Surrogate-model predictions

compound & method & remark & result \\
\hline
W(100) (Im3̄m) on a trigonal Ta₂C(011̄1) substrate & ML-estimated r2SCAN+rVV10 & - & work of interfacial separation 5.49 J/m^2 \\
cubic K(100) on a tetragonal Nb₅Ge₃(110) substrate & ML-estimated r2SCAN+rVV10 & - & work of interfacial separation 1.21 J/m^2 \\
cubic LiZn(110) on a rhombohedral Ni₃Se₂(101̄1) substrate & ML-estimated r2SCAN+rVV10 & - & work of interfacial separation 1.55 J/m^2 \\
Fm-3m ZrN(100) on Pnma BeAl2O4(010) & ML-estimated r2SCAN+rVV10 & this method failed a lab check: work of separation & work of interfacial separation 1.58 J/m^2 \\
hexagonal Be(101̄1) on a hexagonal SrAgP(101̄0) substrate & ML-estimated r2SCAN+rVV10 & this method failed a lab check: work of separation & work of interfacial separation 1.07 J/m^2 \\
P63/mmc Ti2GaC(0001) on Fm-3m CaS(100) & ML-estimated r2SCAN+rVV10 & this method failed a lab check: work of separation & work of interfacial separation 1.36 J/m^2 \\
monoclinic Pt₅Se₄(001) on an orthorhombic Ba₂ZnAs₂(010) substrate & ML-estimated r2SCAN+rVV10 & this method failed a lab check: work of separation & work of interfacial separation 0.99 J/m^2 \\
P6222 NbGe2(10-10) on Pm-3m RuAl(110) & ML-estimated r2SCAN+rVV10 & - & work of interfacial separation 3.41 J/m^2 \\
film of Fe(110) on B-terminated aluminium diboride-type MgB₂(101̄4) & ML-estimated r2SCAN+rVV10 & this method has passed no lab check, and failed one on pairs that react & work of separation (WoS) 3.24 J/m^2 \\
tetragonal BaMoO₄(101) on an orthorhombic Mg₂PN₃(100) substrate & ML-estimated r2SCAN+rVV10 & - & work of interfacial separation 1.1 J/m^2 \\
cubic InTe(111) on an orthorhombic SrZnO₂(001) substrate & ML-estimated r2SCAN+rVV10 & this method failed a lab check: work of separation & work of interfacial separation 0.79 J/m^2 \\
P63/mmc V2AlC(0001) on Fm-3m Cu(100) & ML-estimated r2SCAN+rVV10 & - & work of interfacial separation 4.42 J/m^2 \\
film of Zn(0001) on Hf-terminated orthorhombic perovskite-type SrHfO₃(101) & ML-estimated r2SCAN+rVV10 & this method failed a lab check: a work of adhesion's change between two substrates & work of separation (WoS) 0.83 J/m^2 \\
cubic SmRh(100) on an orthorhombic OsAs₂(101) substrate & ML-estimated r2SCAN+rVV10 & this method failed a lab check: work of separation & work of interfacial separation 3.35 J/m^2 \\
cubic PrMg₂(111) on a cubic Co₂MnSn(110) substrate & ML-estimated r2SCAN+rVV10 & - & work of interfacial separation 2.63 J/m^2 \\
orthorhombic TiSi(001) on a hexagonal LiPd(0001) substrate & ML-estimated r2SCAN+rVV10 & - & work of interfacial separation 3.21 J/m^2 \\
Fm-3m Al(111) on Fm-3m TbAs(100) & ML-estimated r2SCAN+rVV10 & - & work of interfacial separation 1.16 J/m^2 \\
orthorhombic ZrGe(001) on a tetragonal MnGa(001) substrate & ML-estimated r2SCAN+rVV10 & - & work of interfacial separation 2.88 J/m^2 \\
Pm-3m PdCu3(100) on Fd-3m ZnCr2O4(100) & ML-estimated r2SCAN+rVV10 & this method failed a lab check: work of separation & work of interfacial separation 2.09 J/m^2 \\
orthorhombic PtSi(100) on a rhombohedral Ni₃S₂(101̄1) substrate & ML-estimated r2SCAN+rVV10 & - & work of interfacial separation 1.65 J/m^2 \\
cubic ZnFe₂O₄(110) on a tetragonal LaOF(100) substrate & ML-estimated r2SCAN+rVV10 & - & work of interfacial separation 1.37 J/m^2 \\
orthorhombic TiB(001) on a cubic HfN(100) substrate & ML-estimated r2SCAN+rVV10 & - & work of interfacial separation 4.49 J/m^2 \\
monoclinic Cu₂SnS₃(010) on a tetragonal Cu₂ZnGeS₄(110) substrate & ML-estimated r2SCAN+rVV10 & - & work of interfacial separation 0.91 J/m^2 \\
tetragonal Zr₉S₂(101) on a cubic Nb₃Ge(100) substrate & ML-estimated r2SCAN+rVV10 & - & work of interfacial separation 3.76 J/m^2 \\
cubic Pd(111) on a monoclinic Ga₄GeO₈(001) substrate & ML-estimated r2SCAN+rVV10 & this method failed a lab check: work of separation & work of interfacial separation 1.46 J/m^2 \\
rhombohedral Bi₂Te₃(0001) on a cubic NdN(100) substrate & ML-estimated r2SCAN+rVV10 & - & work of interfacial separation 0.67 J/m^2 \\
tetragonal Pt₂Si(101) on a tetragonal MnIr(112) substrate & ML-estimated r2SCAN+rVV10 & - & work of interfacial separation 3.45 J/m^2 \\
Fm-3m Au(100) on F-43m ScNiSb(100) & ML-estimated r2SCAN+rVV10 & this method failed a lab check: work of separation & work of interfacial separation 2.26 J/m^2 \\
trigonal MgBr₂(0001) on a cubic GaN(111)A substrate & ML-estimated r2SCAN+rVV10 & - & work of interfacial separation 0.27 J/m^2 \\
tetragonal AlInP₂(100) [zincblende (110)] on a rhombohedral CuInO₂(112̄0) substrate & ML-estimated r2SCAN+rVV10 & - & work of interfacial separation 1.38 J/m^2 \\
tetragonal NbPd₃(001) on a cubic Yb(110) substrate & ML-estimated r2SCAN+rVV10 & - & work of interfacial separation 2.56 J/m^2 \\
P63/mmc Mo2GaC(0001) on Fm-3m PrH2(110) & ML-estimated r2SCAN+rVV10 & - & work of interfacial separation 2.68 J/m^2 \\